Surrogate-model predictions

We ran ML-DFT-HSE06 on a vanadium-on-Si substitution adjacent to a H-on-C substitution in 4H-SiC (P63mc) and found that its binding energy E_b for H_C⁰ + vanadium_Si⁺ → (H_C–vanadium_Si)⁺ (positive means attraction) is 1.09 eV. When a Ga vacancy adjacent to a La-on-Ga substitution (V_Ga–La_Ga) in beta-Ga2O3 (C2/m) is calculated with estimated DFT-HSE06 (remark: shallow levels aren't counted), the E_CBM - E(+/0) is 2.88 eV. When a Ca-on-Hf substitution adjacent to a Be-on-Hf substitution (Ca_Hf–Be_Hf) in ferroelectric orthorhombic HfO2 is calculated with surrogate DFT-HSE06 (remark: shallow levels aren't counted), the E(2-/4-) - E_VBM is 2.14 eV. We ran ML-predicted DFT-HSE06 on interstitial Ni adjacent to interstitial Na (Ni_i–Na_i) in wurtzite GaN and found that its binding energy E_b for Fermi energy at the conduction band edge (positive means attraction) is 0.18 eV. We ran ML-DFT-HSE06 on Li on Al's site next to Sn on Al's site in α-Al2O3 (R-3c) and found that its binding energy E_b for Li_Al²⁻ + Sn_Al⁺ → (Li_Al–Sn_Al)⁻ (positive means attraction) is 1.2 eV. We ran ML-DFT-HSE06 on a Ge substitutional adjacent to an As substitutional (Ge_Si–As_Si) in diamond cubic Si (Fd-3m) and found that its binding energy E_b for Fermi energy at the conduction band edge (positive means attraction) is -0.01 eV. We ran estimated DFT-HSE06 on interstitial C next to interstitial C in rutile TiO2 (P42/mnm) (remark: shallow levels aren't counted) and found that its E_CBM - E(8+/6+) is 1.63 eV. When interstitial C next to interstitial Li in alpha-quartz SiO2 (P3221) is calculated with ML-estimated DFT-HSE06 (remark: shallow levels aren't counted), the E(2+/+) - E_VBM is 2.22 eV. When an I-on-O substitution adjacent to an Al-on-Zr substitution (I_O–Al_Zr) in m-ZrO2 is calculated with ML-estimated DFT-HSE06, the binding energy E_b for Al_Zr⁻ + I_O⁻ → (Al_Zr–I_O)²⁻ (positive means attraction) is 1.31 eV. We ran ML-DFT-HSE06 on interstitial Co adjacent to an In vacancy (Co_i–V_In) in bixbyite In2O3 and found that its binding energy E_b for Fermi energy at mid-gap (positive means attraction) is 2.46 eV. When a Sn-on-Al substitution adjacent to a Si-on-N substitution (Sn_Al–Si_N) in wurtzite AlN (P63mc) is calculated with surrogate DFT-HSE06, the binding energy E_b for Si_N³⁺ + Sn_Al⁺ → (Si_N–Sn_Al)⁴⁺ (positive means attraction) is -0.48 eV.